Estimates for ideal, clean interfaces

a R-3c LaAlO<sub>3</sub>(10-14)/Pnma LaFeO<sub>3</sub>(100) stack was studied in surrogate r2SCAN+rVV10, where its work of separation equals 3.35 J/m².
the La(111)/W-terminated W<sub>2</sub>B(001) interface was studied in surrogate r2SCAN+rVV10 (remark: this method has passed no lab check, and failed one on pairs that react), where its work of separation equals 3.19 J/m².
the Al(111)/CaMoO<sub>4</sub>(112) interface was studied in surrogate r2SCAN+rVV10 (remark: this method failed a lab check: a work of adhesion's change between two substrates), where its work of separation equals 0.64 J/m².
Al(111) on Ta-ended Ta2N(0001) (ε-Fe2N structure) was studied in surrogate r2SCAN+rVV10 (remark: this method has passed no lab check, and failed one on pairs that react), where its work of separation equals 4.35 J/m².